A fitted model's guesses for possibly hypothetical materials (not first-principles results)

Q: What does ML-r2SCAN with spin–orbit coupling give for Rb3LaY2O6 [C2/m]?
A: The electronic band gap at the r2SCAN+SOC level is 3.98 eV.

Task: estimate the ML-r2SCAN with spin–orbit coupling result for BrF3PRb [P-1].
Answer: electronic band gap at the r2SCAN+SOC level 4.67 eV

Q: What does ML-r2SCAN with spin–orbit coupling give for ClCs5H3I [R3]?
A: The electronic band gap at the r2SCAN+SOC level is 3.46 eV.

Q: What does ML-r2SCAN with spin–orbit coupling give for Br4Cl2Cs9N2Rb3 [C2/m]?
A: The electronic band gap at the r2SCAN+SOC level is 0.70 eV.

Task: estimate the ML-r2SCAN with spin–orbit coupling result for BaMo2N8Sc2Ti [C2].
Answer: electronic band gap at the r2SCAN+SOC level 1.76 eV

Task: estimate the ML-r2SCAN with spin–orbit coupling result for Ni4(NH3)(CN2)2 [P63mc].
Answer: electronic band gap at the r2SCAN+SOC level 0.60 eV

Task: estimate the ML-r2SCAN with spin–orbit coupling result for NOTa [R-3m].
Answer: electronic band gap at the r2SCAN+SOC level 2.14 eV

Q: What does ML-r2SCAN with spin–orbit coupling give for CdH8O2V2 [P-1]?
A: The electronic band gap at the r2SCAN+SOC level is 1.71 eV.